Estimates, from a fitted model

Columns: ML-estimated highest Raman-active frequency [cm^-1]; ML-estimated heat of formation [eV atom⁻¹]; ML-estimated coefficient of linear thermal expansion [10⁻⁶/K]
CaZr0.99Ti0.01N2: 629 -1.75 10.0
NiS1.8Au0.2: 405 -0.38 11.7
ZrNa2N2: 559 -1.01 14.8
Ba(AgO)2 [P-3m1]: 483 -1.30 12.7
PmNdGeO5: 793 -3.21 8.4
RbTiH3: 1413 -0.36 24.3
Mo5Si2.8P0.2: 486 -0.40 8.0
RbFe(SO4)2: 1256 -1.77 14.3
EuY2O4 [Pnma]: 566 -3.76 9.5
K3Ba3C3N7: 1844 -0.76 20.7
CaGe2(BS4)2: 707 -0.80 10.8
Pr0.75Y0.25H3: 1559 -0.62 13.9
Er4Lu3P3Ru4O26: 1023 -2.82 6.0
CsVOCl4: 895 -1.80 34.4
Cs3AsO3: 688 -1.76 28.1
ScH5CPS4F: 2659 -0.77 20.9
Ag2MnSiS4: 518 -0.66 7.4
Pr2B4Rh5: 631 -0.70 9.0
Ba2YVO6: 837 -3.29 7.8
EuNO4: 1272 -1.69 16.8
Sr2Mg7Zn3Sb8: 250 -0.58 16.0
Sr2Li3Al3FeH18: 1687 -0.34 17.3
SnN: 547 0.06 10.7
H6Ge2O: 2629 -0.22 25.0
Rb2PdBr4 [P4/mmm]: 241 -1.40 43.8
YAgS2: 298 -1.57 11.1
Ni2H2O3 [R-3]: 2689 -1.17 14.4
ZrAg4Se4: 249 -0.58 13.6
EuFe2Sb2: 233 -0.46 17.4
Hg0.9Cd0.1Te: 151 -0.20 5.4
TaGeAs: 283 -0.46 9.1
AlC2N: 1109 -0.45 2.7